Q: What does ML-r2SCAN give for a-Ca₀.₇₉Mn₀.₁₄Mo₀.₀₇ (remark: a learned potential made the glass; the modulus is about 15% above a fully relaxed glass's)?
A: The modulus of elasticity in tension is 19.9 GPa.

Q: What does ML-r2SCAN give for a-Fe₀.₈₇Co₀.₀₅B₀.₀₈ (remark: a learned potential made the glass; the modulus is about 15% above a fully relaxed glass's)?
A: The modulus of elasticity in tension is 153 GPa.

Task: estimate the ML-r2SCAN+rVV10 result for melt-quenched amorphous In₀.₄₄Bi₀.₃Zn₀.₂₆O₁.₃₇ (remark: a learned potential made the glass).
Answer: modulus of elasticity in tension 72 GPa

Task: estimate the ML-r2SCAN+rVV10 result for melt-quenched amorphous Sc₀.₅B₀.₃₈Ge₀.₁₂O₁.₅₆ (remark: a learned potential made the glass).
Answer: modulus of elasticity in tension 95 GPa

Task: estimate the ML-r2SCAN+rVV10 result for melt-quenched amorphous TiCaOxNy (Ti:Ca = 92:8, O:N = 86:14) (remark: a learned potential made the glass).
Answer: modulus of elasticity in tension 133 GPa

Q: What does ML-r2SCAN+rVV10 give for amorphous Zn59Ga32In9 oxide (remark: a learned potential made the glass)?
A: The modulus of elasticity in tension is 96 GPa.

Q: What does ML-r2SCAN give for amorphous Ti57Sc21Si22 (remark: a learned potential made the glass; the modulus is about 15% above a fully relaxed glass's)?
A: The modulus of elasticity in tension is 108 GPa.

Q: What does ML-r2SCAN+rVV10 give for melt-quenched amorphous Y₀.₆P₀.₄O₁.₉ (remark: a learned potential made the glass)?
A: The modulus of elasticity in tension is 86 GPa.